Estimates for ideal, clean interfaces

Formula; Theory; Remark; Work of separation [J/m²]
Hf3Te2 (001) [I4/mmm]/BiOI (001) [P4/nmm]; surrogate r²SCAN+rVV10; this method failed a lab check: work of separation; 0.28